## BaSr3H12Pb2O12 [R-3]
ML-r2SCAN+rVV10 shifted to the HSE06 gap results
static refractive index n(0): 1.79

## BaYInBr6 [P-31c]
ML-r2SCAN+rVV10 shifted to the HSE06 gap results
static refractive index n(0): 1.86

## Ac2UOsO8 [Pmmm]
ML-r2SCAN shifted to the HSE06 gap results
static refractive index n(0): 2.32

## monoclinic SnBa(SF4)(FH)2 [P21/m]
ML-r2SCAN+rVV10 shifted to the HSE06 gap results
static refractive index n(0): 1.61